Machine-learning estimates, not calculations

Crystal & Functional & Remark & Work of separation [J/m²] \\
\hline
Cu3Au (111) deposited on YH2 (110) & ML-estimated r²SCAN+rVV10 & - & 1.97 \\
Cmcm ScGe2(021) on C2/m CuAl(10-1) & ML-estimated r²SCAN+rVV10 & - & 2.07 \\
Im-3m Ta(110) on Fd-3m PrPt2(111) & ML-estimated r²SCAN+rVV10 & - & 3.67 \\
I4/mmm Pt2Si(101) on Pnma Nd2S3(101) & ML-estimated r²SCAN+rVV10 & this method failed a lab check: work of separation & 1.09 \\
Sr2SnS4 (010) deposited on Ca2Si (001) & ML-estimated r²SCAN+rVV10 & - & 1.03 \\
Nb3B2 (110) deposited on RuTe2 (110) & ML-estimated r²SCAN+rVV10 & this method failed a lab check: work of separation & 3.62 \\
Nb2B3 (010) deposited on Sc2C (01-11) & ML-estimated r²SCAN+rVV10 & - & 4.13 \\
TiW (110) [bcc (110)] deposited on cubic GaN (110) & ML-estimated r²SCAN+rVV10 & this method failed a lab check: work of separation & 3.9 \\
P63/mmc Ru(10-10) on Pnma ThSe2(101) & ML-estimated r²SCAN+rVV10 & this method failed a lab check: work of separation & 2.44 \\
CaF2 (110) deposited on LaGaO3 (001) & ML-estimated r²SCAN+rVV10 & - & 1.17 \\
Ru2Si (010) deposited on LiGa (110) & ML-estimated r²SCAN+rVV10 & - & 3.04 \\
PtSi (101) deposited on CuGaSe2 (110) & ML-estimated r²SCAN+rVV10 & this method failed a lab check: work of separation & 1.26 \\
SnTe (110) deposited on GaSb (110) & ML-estimated r²SCAN+rVV10 & - & 0.78 \\
AlP (100) deposited on As2Te3 (001) & ML-estimated r²SCAN+rVV10 & - & 1.1 \\
Pm-3m TiRu(110) on Cmcm NiB(111) & ML-estimated r²SCAN+rVV10 & - & 4.49 \\
YIr2 (100) deposited on TaN (10-11) [P-62m] & ML-estimated r²SCAN+rVV10 & - & 3.48 \\
F-43m BAs(111)A on Pnma SrZnO2(001) & ML-estimated r²SCAN+rVV10 & - & 2.67 \\
MgTe (10-10) deposited on HfSe2 (0001) & ML-estimated r²SCAN+rVV10 & - & 0.22 \\
Be (0001)/TaN (10−10) (tungsten carbide structure) stack & ML-estimated r²SCAN+rVV10 & this method has passed no lab check, and failed one on pairs that react & 1.91 \\
Fm-3m Cu(110) on Fm-3m HgPo(110) & ML-estimated r²SCAN+rVV10 & - & 2.17 \\
Pt3Si (10-1) deposited on KMgH3 (110) & ML-estimated r²SCAN+rVV10 & this method failed a lab check: work of separation & 1.48 \\
Sc2C (0001) deposited on CuAu3 (100) & ML-estimated r²SCAN+rVV10 & - & 3.58 \\
LaMg (100) deposited on WC (10-10) & ML-estimated r²SCAN+rVV10 & - & 3.92 \\
TaN (10-10) [P-6m2] deposited on LaYO3 (100) & ML-estimated r²SCAN+rVV10 & this method failed a lab check: work of separation & 1.46 \\